MnRh [Pmma, orthorhombic] / ML-r2SCAN / permittivity at 633 nm (ε2) 30
Be2SiS4 [I-42m, tetragonal] / ML-r2SCAN / vibrational free energy (600 K) -42 meV/atom